Estimates, from a fitted model

Columns: ML-estimated lattice thermal conductivity [W/(m K)]; ML-estimated Debye temperature [K]; ML-estimated polycrystalline bulk modulus [GPa]; ML-estimated atomic volume [Å³ per atom]; ML-estimated Young's modulus E [GPa]
Yb2Co0.1Cr1.9C3 (C2/m) | 10, 363, 146, 13.00, 170
LiRbCdS2 | 2.0, 256, 34.3, 24.1, 47.4
EuFeP2 | 5.1, 329, 70, 18.89, 122
LuCoBi | 3.6, 210, 92, 20.9, 112
Ca2ZnP2 | 2.9, 401, 59, 22.4, 93
SrBi2Se4 | 1.0, 183, 42.0, 28.9, 54
GeBi3SbSe7 | 0.61, 182, 44.8, 27.0, 52
YSiSb | 5.9, 336, 78, 23.2, 117
Eu6Rh7Ag16 | 2.3, 197, 86, 19.59, 84
CrCoP2 (Pnma) | 14, 576, 169, 12.05, 283
Yb2MnS4 | 3.5, 252, 70, 23.3, 67
CrGeSe3 | 3.7, 233, 41.0, 22.2, 54
Te3GaSi | 1.5, 184, 32.9, 29.6, 39.6
FeSb2V | 4.6, 291, 89, 18.56, 130
TiFeP2 | 15, 601, 150, 13.38, 261
KTaSe3 | 1.0, 160, 28.4, 27.1, 33.6
Nb0.8Fe0.92Ni0.08Sb | 5.8, 371, 146, 17.33, 203
SrCuTe | 2.5, 248, 46.7, 26.9, 71
InAs0.47Sb0.53 | 7.7, 222, 53, 31.0, 62
Bi2Se2S | 1.6, 188, 44.0, 27.6, 53
Yb0.94Fe4Sb11.5872P0.4828 (#204) | 1.3, 290, 91, 21.9, 130
Ba0.94Fe3.6Co0.4Sb12.07 | 1.7, 285, 89, 23.0, 125
Sc4OsBr4 | 1.9, 230, 39.4, 24.5, 55
Tb0.75Nd0.85Fe4Sb11.25 | 1.2, 296, 90, 22.4, 129